Compound & Symmetry & Theory & Result \\
\hline
hexagonal Ba₂Ta (101̄1) surface & P6₂22, No. 180 & ML-RPBE & E_ads(N) from RPBE -1.6 eV \\
orthorhombic RhYC₆N₄O₄ & Pmmn, No. 59 & ML-DD-RSH-CAM with spin-orbit coupling & estimated energy gap 7.1 eV \\